Machine-learning estimates, not calculations

hafnon, HfSiO4, Cu on Si's site next to In on Hf's site
functional: surrogate HSE06
binding energy, neutral complex from neutral partners: 0.81 eV

Hf0.5Zr0.5O2 in hafnia's polar orthorhombic form, with Hf and Zr in alternate (001) planes, Be on Zr's site next to a vacancy of Zr
functional: estimated HSE06
binding energy with the Fermi level at mid-gap: -0.5 eV